# A fitted model's guesses for known or invented materials

Q: What does ML-r2SCAN with HSE06 band edges give for a substitutional Sb impurity at the O site in Tm₆UO₁₂ (space group R-3) (in the growth regime where the defect forms most readily) (remark: further charges may be stable)?
A: The formation energy with Fermi level in mid gap is 3.93 eV.

Q: What does an ML model of a dielectric-dependent hybrid + spin-orbit coupling give for the interface of Y₀.₅Bi₀.₅Sc₀.₅In₀.₅O₃ with BiScO₃, coherently strained to (001)-oriented SrTiO₃ (remark: this method failed a lab check)?
A: The electron barrier from the first layer into the second is -0.76 eV.

Task: estimate the ML-r2SCAN result for GeIr₂O₅ (space group Pm).
Answer: bulk modulus 194 GPa

Q: What does ML-r2SCAN+rVV10 give for Cmcm TiSi2(010) on P63/mmc Re(10-10) (remark: this method failed a lab check)?
A: The work of separation is 4.93 J/m².